Values estimated by a neural network for materials that may not exist (not first-principles results)

With ML-DFT-r2SCAN, we obtain for CuHf3PtSc5Tb2 in P1 a unscreened plasma energy of free electrons of 1.83 eV. With ML-DFT-r2SCAN, we obtain for Al8Y3 in Immm a unscreened plasma energy of free electrons of 3.79 eV. With ML-DFT-r2SCAN, we obtain for AgNb6Pt in P-31m a unscreened plasma energy of free electrons of 3.42 eV. Calculations on Ge4Li4Mg7Ti7 in Imm2 with ML-DFT-r2SCAN yield a unscreened plasma energy of free electrons of 1.60 eV. Calculations on AgCu2Pd9 in P4/mmm with ML-DFT-r2SCAN yield a unscreened plasma energy of free electrons of 6.07 eV. With ML-DFT-r2SCAN, we obtain for NiZn6Zr2 in P-3m1 a unscreened plasma energy of free electrons of 3.63 eV. With ML-DFT-r2SCAN, we obtain for Al11Co5NiSc in Pm a unscreened plasma energy of free electrons of 3.16 eV. Calculations on Ir3Pt3RhRuV4Zn4 in I-4m2 with ML-DFT-r2SCAN yield a unscreened plasma energy of free electrons of 3.09 eV. Calculations on Cu2IrSc in P4/nmm with ML-DFT-r2SCAN yield a unscreened plasma energy of free electrons of 4.25 eV. With ML-DFT-r2SCAN, we obtain for Cu8YZr3 in R3m a unscreened plasma energy of free electrons of 3.37 eV. Calculations on GaNb5Ru6 in Immm with ML-DFT-r2SCAN yield a unscreened plasma energy of free electrons of 3.43 eV. Calculations on Co9Mn4Mo3Y2 in Imm2 with ML-DFT-r2SCAN yield a unscreened plasma energy of free electrons of 2.02 eV. With ML-DFT-r2SCAN, we obtain for HfAl6Zn12Fe21W3 in P4/mmm a unscreened plasma energy of free electrons of 2.44 eV. With ML-DFT-r2SCAN, we obtain for TePd5As in P4/mmm a unscreened plasma energy of free electrons of 4.41 eV. Calculations on Co5RuGa6 in Cmmm with ML-DFT-r2SCAN yield a unscreened plasma energy of free electrons of 3.92 eV. With ML-DFT-r2SCAN, we obtain for Au3Ca2Ge2Os4 in Cmmm a unscreened plasma energy of free electrons of 3.56 eV. With ML-r2SCAN+rVV10, we obtain for Bi2Ca6GaN in Fm-3m a unscreened plasma energy of free electrons of 2.15 eV. With ML-DFT-r2SCAN, we obtain for Bi2C6In3TaZr6 in P-3m1 a unscreened plasma energy of free electrons of 3.95 eV. Calculations on EuGaPd2 in Pnma with ML-DFT-r2SCAN yield a unscreened plasma energy of free electrons of 3.15 eV. With ML-r2SCAN+rVV10, we obtain for Au2BiCuSr in P2_1/m a unscreened plasma energy of free electrons of 4.01 eV. With ML-DFT-r2SCAN, we obtain for GaGe6Ir19Sc6Zn8 in R-3m a unscreened plasma energy of free electrons of 3.26 eV. With ML-r2SCAN+rVV10, we obtain for HfKO2 in R3m a unscreened plasma energy of free electrons of 3.42 eV. With ML-DFT-r2SCAN, we obtain for Ba3CaAl8 in R3m a unscreened plasma energy of free electrons of 4.60 eV. Calculations on Mg2ScFe7Co in P6/mmm with ML-DFT-r2SCAN yield a unscreened plasma energy of free electrons of 4.05 eV.